{"compound": "melt-quenched amorphous Mg0.71Ti0.29O1.29", "method": "ML-r²SCAN with HSE06's shift", "remark": "a learned potential made the glass; this method failed a lab check", "predicted Tauc-plot optical bandgap [eV]": 4.47}
{"compound": "melt-quenched amorphous Ga0.09Ge0.39Te0.52", "method": "ML-r²SCAN with HSE06's shift", "remark": "a learned potential made the glass; this method failed a lab check", "predicted Tauc-plot optical bandgap [eV]": 0.45}
{"compound": "amorphous Au52N48 oxide", "method": "ML-r²SCAN with HSE06's shift", "remark": "a learned potential made the glass; this method failed a lab check", "predicted Tauc-plot optical bandgap [eV]": 3.43}
{"compound": "melt-quenched amorphous Si0.68Ta0.32O2.16", "method": "ML-r²SCAN with HSE06's shift", "remark": "a learned potential made the glass; this method failed a lab check", "predicted Tauc-plot optical bandgap [eV]": 5.32}
{"compound": "melt-quenched amorphous Ge0.19As0.34Te0.47", "method": "ML-r²SCAN with HSE06's shift", "remark": "a learned potential made the glass; this method failed a lab check", "predicted Tauc-plot optical bandgap [eV]": 0.67}
{"compound": "amorphous Se24Si7Te69", "method": "ML-r²SCAN with HSE06's shift", "remark": "a learned potential made the glass; this method failed a lab check", "predicted Tauc-plot optical bandgap [eV]": 0.66}
{"compound": "melt-quenched amorphous Ta0.97La0.03O2.47", "method": "ML-r²SCAN with HSE06's shift", "remark": "a learned potential made the glass; this method failed a lab check", "predicted Tauc-plot optical bandgap [eV]": 4.66}
{"compound": "melt-quenched amorphous Al0.74Ta0.26O1.76", "method": "ML-r²SCAN with HSE06's shift", "remark": "a learned potential made the glass; this method failed a lab check", "predicted Tauc-plot optical bandgap [eV]": 5.03}
{"compound": "melt-quenched amorphous AlZnSiOxNy (Al:Zn:Si = 48:33:19, O:N = 50:50)", "method": "ML-r²SCAN with HSE06's shift", "remark": "a learned potential made the glass; this method failed a lab check", "predicted Tauc-plot optical bandgap [eV]": 3.57}
{"compound": "melt-quenched amorphous LaCaBOxNy (La:Ca:B = 55:42:3, O:N = 80:20)", "method": "ML-r²SCAN with HSE06's shift", "remark": "a learned potential made the glass; this method failed a lab check", "predicted Tauc-plot optical bandgap [eV]": 2.97}
{"compound": "melt-quenched amorphous Nb0.61Ti0.22Zr0.17O2.305", "method": "ML-r²SCAN with HSE06's shift", "remark": "a learned potential made the glass; this method failed a lab check", "predicted Tauc-plot optical bandgap [eV]": 4.16}
{"compound": "amorphous Si87Sr7B6 oxynitride with 29% N", "method": "ML-r²SCAN with HSE06's shift", "remark": "a learned potential made the glass; this method failed a lab check", "predicted Tauc-plot optical bandgap [eV]": 5.46}
{"compound": "melt-quenched amorphous Ta0.04Si0.29Sb0.46Te0.21", "method": "ML-r²SCAN with HSE06's shift", "remark": "a learned potential made the glass; this method failed a lab check", "predicted Tauc-plot optical bandgap [eV]": 0.44}
{"compound": "melt-quenched amorphous Bi0.59Zr0.31Ge0.1O1.705", "method": "ML-r²SCAN with HSE06's shift", "remark": "a learned potential made the glass; this method failed a lab check", "predicted Tauc-plot optical bandgap [eV]": 3.51}
{"compound": "amorphous Si50Ba39P11 oxide", "method": "ML-r²SCAN with HSE06's shift", "remark": "a learned potential made the glass; this method failed a lab check", "predicted Tauc-plot optical bandgap [eV]": 6.30}
{"compound": "amorphous Hf62La31Zr7 oxide", "method": "ML-r²SCAN with HSE06's shift", "remark": "a learned potential made the glass; this method failed a lab check", "predicted Tauc-plot optical bandgap [eV]": 5.43}